Crystal; Space group; System; Method; Diffusion energy barrier [eV]
osmium disulfide; P63/mmc; sulfur diffusion via vacancies, ion charge: -2, path: the easiest; ML-r2SCAN+rVV10 on a learned potential's paths; 2.27
calcium scandate; P21/m; calcium diffusion via vacancies, ion charge: 2, path: the easiest; ML-HSE06 on a learned potential's paths; 1.04
Ac2OSe2; P4/nmm; actinium diffusion via vacancies, ion charge: 3, path: the easiest; ML-r2SCAN+rVV10 on a learned potential's paths; 1.59
Sc6WO12; R-3; Sc migration by the vacancy mechanism, charge: 3, path: the easiest; ML-HSE06 on a learned potential's paths; 2.26
PdRh4; I4/m; rhodium diffusion via vacancies, path: the easiest; ML-r2SCAN on a learned potential's paths; 1.64
SrCu2O2; I41/amd; migration of the copper interstitial, ion charge: 1, path: the easiest; ML-r2SCAN on a learned potential's paths; 0.04
KTi2Se3; P63/mmc; Se migration by the vacancy mechanism, path: the easiest; ML-r2SCAN+rVV10 on a learned potential's paths; 1.11
SrRhC2; P41; strontium diffusion via vacancies, path: the easiest; ML-r2SCAN on a learned potential's paths; 1.06
Ni2TiO4; Pnma; Ni migration by the vacancy mechanism, charge: 2, path: the easiest; ML-r2SCAN+U on a learned potential's paths; 0.96
Sb2S; P4/mbm; Sb migration by the vacancy mechanism, path: the easiest; ML-r2SCAN+rVV10 on a learned potential's paths; 0.56
Na2Mg2Zn3SeS7; P-1; migration of the zinc interstitial, ion charge: 2, path: the easiest; ML-r2SCAN+rVV10 on a learned potential's paths; 0.59
Y3Ga2Ge3; I4cm; yttrium diffusion via vacancies, path: the easiest; ML-r2SCAN on a learned potential's paths; 1.81
Ag2CdGeSe4; Pmn21; Ag migration by the vacancy mechanism, charge: 1, path: the easiest; ML-r2SCAN on a learned potential's paths; 0.57
Cu2AuSn4; R-3m; migration of the tin interstitial, path: the easiest; ML-r2SCAN on a learned potential's paths; 0.26
V2GaRhO8; Cm; rhodium diffusion via vacancies, ion charge: 3, path: the easiest; ML-r2SCAN on a learned potential's paths; 2.40
K2PtF4; P4/mmm; migration of the potassium interstitial, ion charge: 1, path: the easiest; ML-HSE06 on a learned potential's paths; 0.36
Zn4Ga2TaSbN8; Pm; Sb migration by the vacancy mechanism, charge: 2, path: the easiest; ML-r2SCAN on a learned potential's paths; 2.20
SrLi3Ga2Ag6Ge8; P-4m2; strontium diffusion via vacancies, path: the easiest; ML-r2SCAN on a learned potential's paths; 2.53
cadmium sulfide; Fm-3m; sulfur diffusion via vacancies, ion charge: -2, path: the easiest; ML-r2SCAN on a learned potential's paths; 1.11
Ca3SnS5; Pnma; Ca migration by the vacancy mechanism, charge: 2, path: the easiest; ML-r2SCAN+rVV10 on a learned potential's paths; 0.78
KC6O3PH2Br2; P-1; K migration by the interstitial mechanism, charge: 1, path: the easiest; ML-HSE06 on a learned potential's paths; 0.47
CdCr2(P2O7)2; P-1; oxygen diffusion via vacancies, ion charge: -2, path: the easiest; ML-r2SCAN+U on a learned potential's paths; 0.94
Ba3GeSe5; Pnma; barium diffusion via vacancies, ion charge: 2, path: the easiest; ML-HSE06 on a learned potential's paths; 0.91
Sr2CaWO6; Pmmn; Sr migration by the vacancy mechanism, charge: 2, path: the easiest; ML-HSE06 on a learned potential's paths; 1.49